β-In0.5Ga1.5O3/β-AlGaO3 on β-Ga2O3(010) by an ML model of a dielectric-dependent hybrid+SOC (remark: this method failed a lab check) => barrier height for holes going from β-In0.5Ga1.5O3 to β-AlGaO3 0.04 eV
rhombohedral As3NpZn3(11-20) surface (R-3, rhombohedral), from the bulk band edges by ML-r2SCAN+rVV10 => ionization energy 4.21 eV
AlP (100) [F-43m] on an IrP3 (100) [Im-3] substrate by ML-r2SCAN+rVV10 with HSE06 band edges => barrier height for holes going from AlP to IrP3 -1.97 eV
tetragonal SnSr4Te5(001) surface (I4, tetragonal) by ML-r2SCAN+rVV10 => surface formation energy 0.41 J/m^2
glassy Ge0.18Te0.44Se0.38 by ML-r2SCAN with HSE06's shift (remark: a learned potential made the glass; this method failed a lab check) => estimated band gap energy by the Tauc method 0.95 eV
triclinic C8H12FN7O3 (P-1, triclinic) by ML-r2SCAN+rVV10 => mh* 9.6 m_0
cubic O6S2Sn (Pa-3, cubic) by ML-r2SCAN meta-GGA (remark: without LO-TO splitting) => highest optical phonon frequency at Γ 1117 1/cm
monoclinic MoP2Pt3 (P21/c, monoclinic) by ML-r2SCAN+rVV10 => formation energy per atom -0.49 eV atom⁻¹
amorphous Be0.8Ti0.2O1.2 on GaN by ML-r2SCAN with hybrid band edges (remark: a learned potential made the glass; this method failed a lab check) => electron tunneling barrier 1.57 eV
monolayer ZrS3 on Pt3Sn(111) by ML-r2SCAN+rVV10 => work of adhesion W_adh for rigid separation 0.86 J/m^2
hexagonal Zr (P6/mmm, hexagonal), Hf in dilute solid solution by ML-r2SCAN meta-GGA => heat of solution with respect to the pure elemental solute 0.09 eV
MoSb2O8 (P21), Sb and O on each other's sites, charge: 0 by ML-r2SCAN meta-GGA => energy cost of swapping two nearby atoms 7.52 eV
argyrodite Ag8GeS6, Br(S) by ML-r2SCAN with HSE06 band edges (remark: further charges may be stable) => (0/+) CTL above the VBM 1.54 eV
glassy SiAlTiOxNy (Si:Al:Ti = 83:8:9, O:N = 70:30) by ML-r2SCAN meta-GGA (remark: a learned potential made the glass) => estimated energy gap including band tails 2.12 eV
inverse spinel Ga2MgO4 (P4122, tetragonal), Cr(Mg) by ML-r2SCAN with HSE06 band edges (remark: further charges may be stable) => (-/0) CTL above the VBM 5.08 eV
tetragonal O8SmV2Y (I-4m2, tetragonal) by ML-HSE06 hybrid DFT (remark: 4f levels left out) => estimated band-gap energy 4.49 eV
tetragonal CdIn2P4Sn (I-42m, tetragonal), neutral v(P), P-rich by ML-r2SCAN meta-GGA => defect formation enthalpy ΔHf 2.20 eV
RbSrAsS4 (P21/m), Sr and Rb on each other's sites, charge: 0 by ML-r2SCAN+rVV10 => energy cost of swapping two nearby atoms 0.91 eV
K-terminated cubic perovskite-structured KMgF3 (001)/Pd (111) interface by ML-r2SCAN+rVV10 with HSE06 band edges => electron injection barrier 5.92 eV
orthorhombic BaGe6N8 (Imm2, orthorhombic) by ML-r2SCAN meta-GGA (remark: without LO-TO splitting) => highest optical phonon frequency at Γ 926 1/cm
tetragonal H5K3Pt (P4/mbm, tetragonal) by ML-DD-RSH-CAM with spin-orbit coupling => estimated band-gap energy 5.46 eV
monolayer MoTe2 on Hf(0001) by ML-r2SCAN+rVV10 => work of adhesion W_adh for rigid separation 1.57 J/m^2
Hf2TiO5 (P21/c) by ML-r2SCAN+U+rVV10 => mh* 5.8 m_0
In0.3125Ga0.6875As/InP grown on InAs0.3125P0.6875(110) by ML-HSE06+SOC (remark: this method failed a lab check) => barrier height for holes going from In0.3125Ga0.6875As to InP 0.51 eV
monoclinic As7Ca2Pd12 (Pm, monoclinic) by ML-r2SCAN meta-GGA => estimated band-gap energy 0.00 eV
TiO2 (110) (rutile type)/Hf (0001) interface by ML-r2SCAN+rVV10 with HSE06 band edges => electron injection barrier 0.25 eV
monoclinic Ag2Bi3LiS6(101) surface (C2/m, monoclinic) by ML-r2SCAN meta-GGA => ionization energy 4.72 eV
tetragonal AuN6Nb8O12Zn (I4/mmm, tetragonal) by ML-r2SCAN meta-GGA => plasma energy ħω_p 2.38 eV
monoclinic Ag2Pd3Sc2 (C2/m, monoclinic) by ML-r2SCAN meta-GGA => plasma energy ħω_p 4.07 eV
Fm-3m SrO(100) on Cmc21 Cs2S3(010), fit 2 by ML-r2SCAN+rVV10 with HSE06 band edges => barrier height for holes going from SrO to Cs2S3 -0.55 eV
crystalline NbAlC2 on amorphous Al2O3 with 7 O/nm² between them by ML-r2SCAN meta-GGA (remark: a learned potential made the glass) => work of adhesion Wad for rigid separation 2.16 J/m^2
orthorhombic C2PbZr4(130) surface (Cmcm, orthorhombic) by ML-r2SCAN meta-GGA => WF 3.75 eV